Output of a DFT surrogate for materials that may not exist (not calculations):

We ran ML-r²SCAN shifted to the HSE06 gap on SmBiO₃ [R3c, No. 161] and found that its refractive index at long wavelengths is 2.17. We ran ML-r²SCAN shifted to the HSE06 gap on InLi₂O₂F [Pmmn, No. 59] and found that its refractive index at 589 nm (along c) is 1.78. When AuNi₂AgO₄ [P-6m2, No. 187] is calculated with ML-r²SCAN+U, the density is 8.74 g/cm³. When Ti₄AlN₂S [P-6m2, No. 187] is calculated with ML-DFT (r2SCAN), the highest plasma frequency is 4.05 eV.